## Pd₂CoMn [P1, No. 1]
ML-DFT-r2SCAN results
estimated band gap: 0.00 eV